Estimated by a model fitted to DFT

- monoclinic HfO2, nearest-neighbor pair of Y in place of one Hf atom and P at an O site: ML-estimated HSE06 (remark: shallow levels aren't counted) +6/+4 charge-state transition energy above the VBM 1.36 eV
- α-quartz SiO2, interstitial Li atom in the first coordination shell of the K_i defect: ML-estimated HSE06 (remark: shallow levels aren't counted) ε(+2/0) referenced to the valence band edge 5.03 eV
- quartz-type GeO2, Co_i interstitial beside a vacant germanium site: estimated HSE06 (remark: shallow levels aren't counted) -2/-3 level, VBM-referenced 4.39 eV
- 4H-SiC, F substituting for C next to Mn at a C site: surrogate HSE06 (remark: shallow levels aren't counted) position of the 0/-1 level above the VBM 2.8 eV